At room temperature the ML-estimated lattice component of the thermal conductivity of Pd₂RhS₄ is approximately 6.0 W m⁻¹ K⁻¹.
At room temperature the ML-estimated lattice component of the thermal conductivity of P4/nmm CeCd0.7Sb1.85Ga0.15 is approximately 1.20 W m⁻¹ K⁻¹.
At room temperature the ML-estimated lattice component of the thermal conductivity of CoNiSb6 is approximately 6.1 W m⁻¹ K⁻¹.